* VBiPbO5 (010) surface in P-1, from the bulk band edges: ML-HSE06 ionization potential (IP) 7.23 eV
* GaInAs2 (110) surface in Pna2_1, from the bulk band edges: ML-HSE06 ionization potential (IP) 5.20 eV
* K2VO8P2 (100) surface in P4bm, from the bulk band edges: ML-r²SCAN+U ionization potential (IP) 5.97 eV
* Na6MgO4 in P63mc, (10-10) surface, from the bulk band edges: ML-HSE06 ionization potential (IP) 3.61 eV